Machine-learning estimates for real and hypothetical materials:

With ML-DFT (r2SCAN), we obtain for Ruddlesden-Popper SrSm2Al2O7 a me*[001] of 1.02 m_e.
Calculations on Ba2Sr9Nb2CuO17 (P-1) with ML-r2SCAN + SOC yield a r2SCAN Eg w/ SOC of 1.47 eV.
Calculations on W2Zn9Al3 (P-3m1) with ML-DFT (r2SCAN) yield a dielectric loss factor ε″ at 633 nm wavelength of 11.0.
With ML-DFT (r2SCAN), we obtain for Y4CAsSe2 (No. 139) a ħω_p (max) of 3.76 eV.
With ML-r2SCAN+rVV10 and r2SCAN, we obtain for CaSrZnAs2 (Cmc21) a wavenumber of the most intense infrared band of 187 cm^-1.
Calculations on Hf2Zn2Sn (No. 65) with ML-DFT (r2SCAN) yield a L* (CIELAB colour) of 77.8.
Calculations on Nb8AlGa2SiMo4 (P4/mmm) with ML-DFT (r2SCAN) yield an imaginary part of the dielectric constant due to interband transitions at 3 eV of 23.0.
Calculations on BaIn4Te7 (Pmn21) with ML-r2SCAN+rVV10 yield an energy spacing of the two uppermost valence bands of 0.003 eV.